# Machine-learning estimates for possibly hypothetical materials (not first-principles results)

Task: estimate the ML-r2SCAN result for YMo2Al10 (Cmcm).
Answer: density of states at the Fermi level 0.344 per eV per atom